Predictions of a model fitted to DFT for real and hypothetical materials:

A (1 0 0) slab of AlN2O6F (space group #100) was studied in ML-r2SCAN+rVV10, where its surface energy equals 0.27 J/m^2.

Within ML-r2SCAN+rVV10, a (2 1 0) slab of Zn16Ru7Y6 (space group #225) is found to have a surface energy of 1.73 J/m^2.